Surrogate-model predictions

compound; theory; remark; result
Sb(0001) on Li2O(111) (antifluorite structure); estimated r2SCAN+rVV10; this method failed a lab check: a work of adhesion's change between two substrates; ideal work of separation (W_sep) 0.29 J m-2
film of cubic LaPt2(111) on tetragonal NbTe4(111); estimated r2SCAN+rVV10; -; separation work 2.47 J m-2
P4/nmm TmOI(001) on Fm-3m HoN(100); estimated r2SCAN+rVV10; -; separation work 0.39 J m-2
film of ζ-Fe2N-type V2C(010) on tetragonal AgAuF4(101); estimated r2SCAN+rVV10; this method failed a lab check: work of separation; separation work 3.95 J m-2
film of hexagonal close-packed Lu(0001) on tetragonal Nb5Se4(110); estimated r2SCAN+rVV10; -; separation work 2.34 J m-2
film of tetragonal FeGa3(111) on rhombohedral Sb2Te3(0001); estimated r2SCAN+rVV10; -; separation work 0.86 J m-2
film of Cu3Au-type NbIr3(111) on hexagonal MoTe2(0001); estimated r2SCAN+rVV10; this method failed a lab check: work of separation; separation work 1.46 J m-2
film of hexagonal Cd(0001) on tetragonal Ta2B(001); estimated r2SCAN+rVV10; -; separation work 2.49 J m-2
film of tetragonal NbAs(103) on hexagonal Ta2AlC(0001); estimated r2SCAN+rVV10; -; separation work 3.82 J m-2
film of monoclinic Ta2Te3(20-1) on trigonal NiTe2(0001); estimated r2SCAN+rVV10; -; separation work 0.33 J m-2
Cmcm TaB(001) on Pm-3m NbIr3(110); estimated r2SCAN+rVV10; -; separation work 5.17 J m-2
film of cubic Mg2Sn(110) on cubic TiNiSn(110); estimated r2SCAN+rVV10; -; separation work 1.9 J m-2